Estimates, from a fitted model

# ML-estimated energy gap [electronvolts]; ML-estimated zero-frequency dielectric constant
Rb₀.₉₂K₀.₀₈LuS₂ [No. 166] = 4.0 10.4
In₀.₅Sb₁.₅Se₀.₁₅ = 0.53 34.1
CsNdZnS3 = 3.2 11.1
Cu₂Sn₀.₂₆Ge₀.₇₄S₃ = 1.5 12.0
Rb₂AgBiI₆ = 1.8 13.1
KGeBiSe₄ = 1.4 21.2
Si₀.₉Sn₀.₁S₂ = 3.2 6.7
KCeS₃ = 2.2 11.5
Ca0.92Nd0.08C2 = 2.6 9.8
MgBiSe₃ = 0.9 41.1
Ca₃Dy₂P₄S₁₆ = 3.0 11.0
BiSe0.94Te0.06Br = 1.4 40.2
InSb₀.₂₄As₀.₇₆ = 0.20 15.5
Nb2PSe10 = 1.3 9.6
HfLi2N2 = 2.7 29.2
ZnCrO₄ (zinc chromate) = 2.3 8.8
CeH₂SO₆ [No. 62] = 3.5 8.9
Cu0.96Mg0.04Bi6S2O16 = 2.4 22.7
Cs₂Sr₀.₁Hg₅.₉O₇ = 2.3 10.5
Sr₁.₇₈Ca₀.₂₂PbO₄ = 2.1 19.7
Ge₀.₄Sn₀.₆S = 1.3 25.3
Hf₀.₁Zr₀.₉O₂ = 5.2 25.6
CaCu₂O₂ [No. 141] = 3.3 13.7
olivine LiNiAsO₄ = 4.3 8.0